Cr$_2$Cu$_{14}$Si$_7$GeO$_{33}$ (P$\bar{1}$) by ML-r2SCAN+U and HSE06 → n 1.92
TbSnBiO4 (C2/c) by ML-r2SCAN meta-GGA → n 2.31
GdMg$_2$O$_2$(PO$_4$) (Cmcm) by ML-r2SCAN meta-GGA → n 1.74
BaCaAsF (P4/nmm) by ML-r2SCAN meta-GGA → n 2.28
ordered Ga$_{0.5}$Al$_{0.5}$F$_2$ (C2/m) by ML-r2SCAN and r2SCAN+rVV10 → n 1.662
AgMgO2 (P1) by ML-HSE06 hybrid DFT → n 2.75
monoclinic Rb2LiTmGa2I4Cl6 (P2/m, No. 10) by ML-HSE06 hybrid DFT → n 1.77
TiSeO$_4$ (Pna2$_1$) by ML-r2SCAN meta-GGA → n 2.23
Rb2TlGaF6 (R-3m) by ML-HSE06 hybrid DFT → n 1.525
LuAlBi$_6$O$_{12}$ (Pnma) by ML-r2SCAN, of the electrons alone, at long wavelengths → n 2.30
NiCaF$_6$ (P$\bar{1}$) by ML-r2SCAN+U and HSE06 → n 1.604
ordered In$_{0.25}$Ga$_{0.75}$BS$_3$ (Cc) by ML-HSE06 hybrid DFT → n 2.30
HBS$_2$ (P2$_1$) by ML-r2SCAN meta-GGA → n 2.11
hexagonal neodymium hydroxide by ML-r2SCAN meta-GGA → n 1.78
Rb$_3$AsSe$_4$ (R3c) by ML-HSEsol, of the electrons alone, at long wavelengths → n 1.96
Ba$_6$Ca$_9$Al$_2$P$_6$O$_9$ (I4/mmm) by ML-HSE06 hybrid DFT → n 2.34
CsGe$_4$Cl$_9$ (I4$_1$/a) by ML-HSE06 hybrid DFT → n 1.89
Mg$_2$Mn$_3$NiF$_{12}$ (I4/mcm) by ML-HSE06 hybrid DFT → n 1.501
Ca$_3$SnSi$_2$O$_9$ (P$\bar{1}$) by ML-r2SCAN meta-GGA → n 1.74
Ga2SeS2 (P21/c) by ML-HSE06 hybrid DFT → n 2.29
Mg$_2$AsN$_3$ (Cmc2$_1$) by ML-HSE06 hybrid DFT → n 2.07
TeC$_2$S$_2$O$_6$F$_6$ (P$\bar{1}$) by ML-HSE06 hybrid DFT → n 1.555
Cu2GaBS4 (I-4) by ML-r2SCAN, of the electrons alone, at long wavelengths → n 2.74
Nd2HfSnO6 (P21) by ML-HSE06 hybrid DFT → n 2.17
Pb$_3$O$_2$(OH)$_2$ (Aea2) by ML-HSE06 hybrid DFT → n 2.20
Cs$_3$Sm$_6$ScBi$_2$Se$_{12}$ (P3m1) by ML-r2SCAN and r2SCAN+rVV10 → n 2.62
CaAu$_2$(SeO$_4$)$_4$ (C2/m) by ML-r2SCAN meta-GGA → n 1.84
GdRuSe$_4$ (P$\bar{1}$) by ML-r2SCAN and HSE06 → n 3.34
La$_3$InO$_6$ (R$\bar{3}$) by ML-HSE06 hybrid DFT → n 1.96
Ca$_3$Ge$_2$H$_6$I$_4$ (Pnma) by ML-r2SCAN and HSE06 → n 2.14
BaMg$_2$Si$_2$O$_7$ (Pnma) by ML-r2SCAN meta-GGA → n 1.645
PbYCuSeS$_2$ (Cmcm) by ML-HSE06 hybrid DFT → n 2.84